{"compound": "Ag6SiO4(SO4)", "space_group": "I41/amd", "method": "ML-DFT-r2SCAN", "remark": "without LO-TO splitting", "maximum zone-center phonon frequency (no LO-TO splitting) [1/cm]": 1124}
{"compound": "PbTe2O7", "space_group": "P212121", "method": "ML-r2SCAN+U", "remark": "without LO-TO splitting", "maximum zone-center phonon frequency (no LO-TO splitting) [1/cm]": 814}